These calculated values have been blurred a little, so none is exact

Q: What does approximate HSE06 give for a complex of carbon replacing an oxygen atom and tantalum at a hafnium site in baddeleyite-type HfO2?
A: The neutral complex dissociation energy is 2.24 eV.

Task: estimate the approximate HSE06 result for a N vacancy in h-BN [P63/mmc].
Answer: +1/0 charge-state transition energy above the VBM 3.66 eV